PtO2 [Pbca] (at 300 K) was studied in ML-DFT (r2SCAN), where its κ_L (isotopically pure) equals 91 W/(m·K). CrCuSe2 [No. 81] (at 300 K) was studied in ML-r2SCAN+rVV10, where its κ_L (isotopically pure) equals 2.99 W/(m·K). Al2S4Te [No. 87] (at 300 K) was studied in ML-r2SCAN+rVV10, where its κ_L (isotopically pure) equals 7.5 W/(m·K). Within ML-DFT (r2SCAN), AuS2Y [No. 62] (at 300 K) is found to have a κ_L (isotopically pure) of 1.53 W/(m·K). GeMg4S11W3 [No. 163] was studied in ML-r2SCAN+rVV10, where its direction-averaged phonon thermal conductivity of the isotopically pure crystal at 300 K from the Boltzmann transport equation with r2SCAN equals 4.9 W/(m·K). Within ML-DFT (r2SCAN), CGa3GeN3 [No. 6] (at 300 K) is found to have a κ_L (isotopically pure) of 151 W/(m·K). Within ML-r2SCAN+U, Ca2Cr7In2O22Sn2Sr2 [No. 164] (at 300 K) is found to have a κ_L (isotopically pure) of 3.7 W/(m·K). SmNbO4 [C2/c] (at 300 K) was studied in ML-DFT (r2SCAN), where its κ_L (isotopically pure) equals 4.2 W/(m·K). Within ML-r2SCAN+rVV10, MgZnTe2 [I-42d] is found to have a direction-averaged phonon thermal conductivity of the isotopically pure crystal at 300 K from the Boltzmann transport equation with r2SCAN of 11.7 W/(m·K). Ca2NbO6V [No. 2] (at 300 K) was studied in ML-r2SCAN+U, where its κ_L (isotopically pure) equals 6.0 W/(m·K). Sb3ScTe6 [No. 12] (at 300 K) was studied in ML-r2SCAN+rVV10, where its κ_L (isotopically pure) equals 1.36 W/(m·K). Within ML-r2SCAN+rVV10, Ag3PSe4 [No. 218] (at 300 K) is found to have a κ_L (isotopically pure) of 0.321 W/(m·K). Within ML-DFT (r2SCAN), Ga3In3O14Sr5 [No. 37] is found to have a direction-averaged phonon thermal conductivity of the isotopically pure crystal at 300 K from the Boltzmann transport equation with r2SCAN of 2.03 W/(m·K). RbSnSb [P63mc] (at 300 K) was studied in ML-r2SCAN+rVV10, where its κ_L (isotopically pure) equals 2.12 W/(m·K). Within ML-DFT (r2SCAN), Ga2Ge4MgNb4Ru4 [No. 111] (temperature: 300) is found to have a direction-averaged phonon thermal conductivity of the isotopically pure crystal at 300 K from the Boltzmann transport equation with r2SCAN of 11.3 W/(m·K). PbThMo10Au2Te6S10 [P-1] was studied in ML-DFT (r2SCAN), where its direction-averaged phonon thermal conductivity of the isotopically pure crystal at 300 K from the Boltzmann transport equation with r2SCAN equals 0.87 W/(m·K).